## tetragonal Mg2SSe [I-42d, tetragonal], (1 1 0) slab, from the bulk band edges
ML-r²SCAN+rVV10 results
valence band maximum below the vacuum level: 6.6 eV

## orthorhombic PtNiCeLa [Amm2, orthorhombic], neutral V_Pt defect, Pt-rich
ML-r2SCAN results
defect formation energy: 2.8 eV

## amorphous Al43Zn30Mg27 oxide
ML-r2SCAN results
remark: a learned potential made the glass
static relative permittivity: 10

## amorphous strontium-oxygen-hydrogen (88 at.% Sr, 8 at.% O and 4 at.% H, 2.171 g/cc)
ML-r²SCAN+rVV10 results
remark: a learned potential made the glass
Young's modulus: 23 GPa